Calculated results with some random noise added

compound  symmetry  case  theory  remark  result
α-quartz SiO2  -  nearest-neighbor pair of a vacancy on the O site and B at a Si site  approximate HSE06  -  binding energy of the -1 complex -0.36 eV
diamond (C)  -  N on the C sublattice with Be on the C sublattice as its nearest neighbour  approximate HSE06  -  charge-conserving binding energy for Be_C(0) + N_C(+1) → Be_C–N_C(+1) 2.35 eV
ZrN  Fm-3m  Ag substituting Zr and migrating via a Zr vacancy, rock-salt  approximate r2SCAN  -  rate-limiting migration barrier (in all three dimensions) 3.28 eV
Au  Fm-3m  Zn_Au-V_Au pair, fcc  approximate r2SCAN  -  migration energy (in all three dimensions) 0.29 eV
wurtzite AlN  -  Ti_Al substitution beside S on the N site  approximate HSE06  -  binding energy (positive if they attract) (S_N(+1) + Ti_Al(0) → S_N–Ti_Al(+1)) 0.5 eV
wurtzite GaN  -  single Cd atom replacing Ga next to C at a site normally held by N  approximate HSE06  -  E(-1/-2) − E_VBM 2.15 eV
monoclinic HfO2  -  nitrogen substituting for oxygen  approximate HSE06  -  location of ε(+2/-1) above the valence band edge 1.96 eV
rutile GeO2  -  nearest-neighbour pair of the Ge vacancy and the Sb-on-Ge substitution  approximate HSE06  the host may rearrange around Sb_Ge–v_Ge(0)  (0/-2) level measured from the valence band maximum 1.63 eV